Machine-learning estimates, not calculations

| formula | space group | system | theory | remark | result |
|---|---|---|---|---|---|
| baddeleyite-type hafnium oxide | - | indium–manganese defect pair (In_{Hf}–Mn_{i}) | ML-DFT-HSE06 | - | pairing energy (energy released on pairing) for In_{Hf}′ + Mn_{i}^• → (In_{Hf}–Mn_{i})^× 0.54 eV |
| monoclinic zirconia | - | tungsten–hydrogen defect pair (W_{Zr}–H_{i}) | surrogate DFT-HSE06 | - | pairing energy (energy released on pairing) for W_{Zr}′ + H_{i}′ → (W_{Zr}–H_{i})′′ 0.04 eV |
| 4H-silicon carbide | - | aluminum–chlorine defect pair (Al_{C}–Cl_{C}) | ML-predicted DFT-HSE06 | - | pairing energy (energy released on pairing) for Fermi level at the valence band maximum -0.71 eV |
| Cu2O | Pn-3m | Sb on Cu's site next to interstitial K | ML-DFT-HSE06 | shallow levels aren't counted | double donor level (2+/+) above Ev 0.62 eV |
| wurtzite zinc oxide | - | lithium–copper defect pair (Li_{Zn}–Cu_{i}) | ML-DFT-HSE06 | - | pairing energy (energy released on pairing) for Fermi level in the middle of the gap 1.46 eV |
| fcc copper | Fm-3m | diffusion of copper-site barium via copper vacancies | ML-DFT-r2SCAN | - | migration barrier 1.33 eV |
| diamond-cubic germanium | - | beryllium–nickel defect pair (Be_{i}–Ni_{i}) | ML-estimated DFT-HSE06 | shallow levels aren't counted | donor ionization energy (+/0) 0.64 eV |
| α-quartz germanium dioxide | P3_121 | bismuth hopping between interstitial positions, charge state +1 | ML-DFT-HSE06 | - | migration barrier 0.94 eV |
| CaF2 | Fm-3m | Sn migration by the vacancy mechanism, fluorite-type, on Ca's site, paired with a vacancy of Ca, charge 0 | ML-DFT-r2SCAN | - | migration barrier 2.43 eV |
| zinc-blende ZnSe | F-43m | diffusion of zinc-site tungsten via zinc vacancies, charge state 0 | estimated DFT-r2SCAN | - | migration barrier 1.91 eV |
| rhombohedral lanthanum aluminate | R-3c | rhenium–titanium defect pair (Re_{La}–Ti_{Al}) | ML-predicted DFT-HSE06 | - | pairing energy (energy released on pairing) for Re_{La}^× + Ti_{Al}^• → (Re_{La}–Ti_{Al})^• 0.32 eV |
| alpha-gallium nitride | - | manganese–tungsten defect pair (Mn_{Ga}–W_{Ga}) | estimated DFT-HSE06 | - | pairing energy (energy released on pairing) for Mn_{Ga}^× + W_{Ga}^••• → (Mn_{Ga}–W_{Ga})^••• 0.25 eV |
| zinc-blende gallium phosphide | F-43m | sulfur–titanium defect pair (S_{P}–Ti_{Ga}) | ML-estimated DFT-HSE06 | - | pairing energy (energy released on pairing) for Fermi level at the conduction band minimum 0.89 eV |
| bixbyite In2O3 | Ia-3 | Si on In's site next to Y on In's site | ML-predicted DFT-HSE06 | - | pairing energy (energy released on pairing) for Fermi level at the conduction band minimum 0.19 eV |
| orthorhombic disilicon dinitride oxide | Cmc2_1 | titanium hopping between interstitial positions, charge state +3 | ML-predicted DFT-r2SCAN | - | migration barrier 1 eV |
| alpha-quartz silica | - | fluorine–potassium defect pair (F_{i}–K_{i}) | estimated DFT-HSE06 | shallow levels aren't counted | donor level (+/0) above Ev 0.93 eV |